Estimates for ideal, clean interfaces

- Al2O3(01-12) (R-3c) with a SmSI(0001) (R-3m) overlayer: estimated r2SCAN+rVV10 work of interfacial separation 0.28 J m⁻²
- ScPt(110) (Pm-3m) with a PtSn(10-10) (P63/mmc) overlayer: estimated r2SCAN+rVV10 work of interfacial separation 2.28 J m⁻²
- MoS2(0001) (R3m) with a CuAlTe2(001) (I-42d) overlayer: estimated r2SCAN+rVV10 work of interfacial separation 0.2 J m⁻²
- PtIn2(111) (Fm-3m) with a VTc(100) (Pm-3m) overlayer: estimated r2SCAN+rVV10 work of interfacial separation 2.75 J m⁻²